* Sr2Ni3P2N3 in F-43m, (210) surface: ML-r2SCAN+rVV10 surface energy 1.12 J/m²
* Sc2GaO(20-1) slab in C2/c: ML-DFT (r2SCAN) surface energy 1.17 J/m²
* NaCr(SO4)F·2H2O(20-3) slab in P2_1/m: ML-r2SCAN+U surface energy 0.36 J/m²
* NaSr3TaO6(10-10) slab in R-3c: ML-r2SCAN+rVV10 surface energy 1.33 J/m²
* Bi2Te3O12 in P63, (10-12) surface: ML-r2SCAN+U+rVV10 surface energy 0.97 J/m²
* dicalcium lead tetraoxide(100) slab in I4/mmm: ML-r2SCAN+rVV10 surface energy 0.97 J/m²
* Zr2WBN2(010) slab in Cmcm: ML-DFT (r2SCAN) surface energy 1.58 J/m²
* Ba2GaO3 in P21/c, (010) surface: ML-DFT (r2SCAN) surface energy 0.62 J/m²
* Ca8AsP5 in I-4, (100) surface: ML-DFT (r2SCAN) surface energy 0.70 J/m²
* La3Se4(001) slab in C2/m: ML-r2SCAN+rVV10 surface energy 0.56 J/m²
* Ta2B in I4/mcm, (100) surface: ML-DFT (r2SCAN) surface energy 3.47 J/m²
* C17H15BrO(22-1) slab in C2: ML-DFT (r2SCAN) surface energy 0.05 J/m²
* Ti3Ag13Sb9Pb3(01-12) slab in P-3m1: ML-DFT (r2SCAN) surface energy 0.56 J/m²
* KHg4In2Ga3Se6S6(1-10) slab in P1: ML-DFT (r2SCAN) surface energy 0.33 J/m²
* LaNiIn(031) slab in Imm2: ML-DFT (r2SCAN) surface energy 1.01 J/m²
* Ti4Ru5In(100) slab in P4/mmm: ML-DFT (r2SCAN) surface energy 2.66 J/m²
* potassium metaarsenate(11-20) slab in R3c: ML-r2SCAN+rVV10 surface energy 0.48 J/m²
* Hg3Sb2P4(20-1) slab in C2/c: ML-r2SCAN+rVV10 surface energy 0.51 J/m²
* silver gallate(100) slab in I-42d: ML-r2SCAN+U surface energy 1.18 J/m²
* LiSrB3S6 in Cc, (22-1) surface: ML-DFT (r2SCAN) surface energy 0.34 J/m²
* Mg19SbCN9Te2(10-12) slab in P6_3/mmc: ML-DFT (r2SCAN) surface energy 1.11 J/m²
* MgPd6Zn in Ccce, (001) surface: ML-DFT (r2SCAN) surface energy 1.50 J/m²
* Fe6Cu2AgSn24(010) slab in Cmm2: ML-DFT (r2SCAN) surface energy 0.57 J/m²
* Pb2IrO5(102) slab in Pnma: ML-DFT (r2SCAN) surface energy 0.59 J/m²